Estimated by a model fitted to DFT

{"compound": "YGe3(010) covered by ScAl3(100)", "method": "ML-predicted r2SCAN+rVV10", "work of separation [J/m²]": 2.95}
{"compound": "Al(111) covered by PdGe(011)", "method": "ML-predicted r2SCAN+rVV10", "work of separation [J/m²]": 1.78}
{"compound": "Fm-3m Ir(110) on P3121 BiPO4(10-10)", "method": "ML-predicted r2SCAN+rVV10", "remark": "this method failed a lab check: work of separation", "work of separation [J/m²]": 1.58}
{"compound": "Bi2Ti4O11(100) covered by ScSe(100)", "method": "ML-predicted r2SCAN+rVV10", "remark": "this method failed a lab check: work of separation", "work of separation [J/m²]": 0.6}
{"compound": "Cmcm YGe3(010) on I41/a BaWO4(001)", "method": "ML-predicted r2SCAN+rVV10", "remark": "this method failed a lab check: work of separation", "work of separation [J/m²]": 1.23}
{"compound": "TlBiS2(10-11) covered by TiAl(110)", "method": "ML-predicted r2SCAN+rVV10", "remark": "this method failed a lab check: work of separation", "work of separation [J/m²]": 1.72}
{"compound": "Mg2Sn(111) covered by Cu(111)", "method": "ML-predicted r2SCAN+rVV10", "remark": "this method failed a lab check: work of separation", "work of separation [J/m²]": 1.6}
{"compound": "BaSe(100) covered by HgCdTe2(001) [zincblende (100)]", "method": "ML-predicted r2SCAN+rVV10", "work of separation [J/m²]": 0.48}
{"compound": "Zr3O(0001) covered by MoC(10-10)", "method": "ML-predicted r2SCAN+rVV10", "work of separation [J/m²]": 5.7}
{"compound": "Al(110) covered by Gd2BiO2(001)", "method": "ML-predicted r2SCAN+rVV10", "work of separation [J/m²]": 2.01}
{"compound": "Ca4Bi2O(001) covered by InGaSb2(100) [zincblende (110)]", "method": "ML-predicted r2SCAN+rVV10", "work of separation [J/m²]": 0.48}
{"compound": "AuBr(001) covered by BaSb2O6(11-20)", "method": "ML-predicted r2SCAN+rVV10", "work of separation [J/m²]": 0.21}
{"compound": "FePd(101) covered by W2B(211)", "method": "ML-predicted r2SCAN+rVV10", "work of separation [J/m²]": 4.39}
{"compound": "Bi2O2Se(112) covered by La2Pd2O5(100)", "method": "ML-predicted r2SCAN+rVV10", "work of separation [J/m²]": 1.38}
{"compound": "CaTe(100) covered by Hf2N2S(0001)", "method": "ML-predicted r2SCAN+rVV10", "work of separation [J/m²]": 0.55}
{"compound": "Fm-3m CoSi2(111) on I4/mmm Ca4P2O(001)", "method": "ML-predicted r2SCAN+rVV10", "remark": "this method failed a lab check: work of separation", "work of separation [J/m²]": 1.06}
{"compound": "AgCuS(100) covered by hexagonal CdS(10-10)", "method": "ML-predicted r2SCAN+rVV10", "work of separation [J/m²]": 0.69}
{"compound": "Ir(111) on La2SiO5(−101) (X1 oxyorthosilicate structure)", "method": "ML-predicted r2SCAN+rVV10", "remark": "this method failed a lab check: a work of adhesion's change between two substrates", "work of separation [J/m²]": 1.27}
{"compound": "Pt3Si(10-1) covered by Cr5B3(101)", "method": "ML-predicted r2SCAN+rVV10", "work of separation [J/m²]": 4.39}
{"compound": "F-43m InP(111)B on Fm-3m PbSe(111)", "method": "ML-predicted r2SCAN+rVV10", "work of separation [J/m²]": 1.08}
{"compound": "La(111)/SrMoO4(112) interface", "method": "ML-predicted r2SCAN+rVV10", "remark": "this method failed a lab check: a work of adhesion's change between two substrates", "work of separation [J/m²]": 1.69}
{"compound": "P63/m LaBr3(11-20) on P42/mnm MgSb2O6(001)", "method": "ML-predicted r2SCAN+rVV10", "work of separation [J/m²]": 0.29}
{"compound": "Cd(0001) on TiSi-ended Ti5Si3(0001) (Mn5Si3 structure)", "method": "ML-predicted r2SCAN+rVV10", "remark": "this method has passed no lab check, and failed one on pairs that react", "work of separation [J/m²]": 1.78}
{"compound": "BaZrO3(100) covered by CoB(001)", "method": "ML-predicted r2SCAN+rVV10", "remark": "this method failed a lab check: work of separation", "work of separation [J/m²]": 1.73}